Estimates for ideal, clean interfaces

We ran ML-r²SCAN+rVV10 on ThP(100) (Fm-3m) on TiAl(101) (P4/mmm) and found that its work of separation is 2.2 J/m².
We ran ML-r²SCAN+rVV10 on AlN(10-10) (P63mc) on ThSiO4(110) (I41/amd) and found that its work of separation is 1.6 J/m².
We ran ML-r²SCAN+rVV10 on TiO2(101) (I41/amd) on C(100) (Fd-3m) and found that its work of separation is 2.8 J/m².
When BaMg2P2(0001) (P-3m1) on Cs2SnCl6(111) (Fm-3m) is calculated with ML-r²SCAN+rVV10, the work of separation is 0.5 J/m².